None of the values below was calculated or measured; each is a machine-learned estimate of what the named method would yield. Some random noise has been added.

If ML-predicted HSE06 is used for the 1NN complex of a single B atom replacing Ge with an extra Al atom between lattice sites in SiGe (F-43m), the resulting neutral binding energy (referenced to the two isolated neutral defects, positive if pairing is favoured) is 1.55 eV.
For the 1NN complex of an extra C atom between lattice sites with the B_Ge substitutional defect in germanium, the ML-predicted HSE06 association energy (energy released on pairing, with all species neutral) is 2.3 eV.
ML-predicted r2SCAN | a single S atom replacing Si at an interface site in the Pd (fcc)/Si(111) stack (remark: an idealized interface) | segregation energy (final minus initial energy as the dopant leaves the semiconductor interior for the best interface site) | about -1.4 eV
Checked the ML-predicted HSE06 pair stabilization energy (energy saved by combining two neutral defects into a neutral complex) for Mn substituting for Cu immediately neighbouring C substituting for O in Cu2O and got 2.7 eV.
For a pair of adjacent defects in bulk 2H-WSe2 comprising interstitial S and C at a site normally held by Se (remark: all defects neutral), the pairwise binding energy expected from ML-predicted HSE06 is about 2.5 eV.
In the ML-predicted HSE06 description of a defect pair in CaF2 with a single Ni interstitial next to one Co atom in an interstitial position (remark: all defects neutral), the defect-defect binding energy is 0.71 eV.
We report the ML-predicted HSE06 neutral binding energy (referenced to the two isolated neutral defects, positive if pairing is favoured) for the nearest-neighbour pair of substitutional Fe on the Ga site and a single Ni atom replacing Ga in zinc-blende GaAs as 0.1 eV.
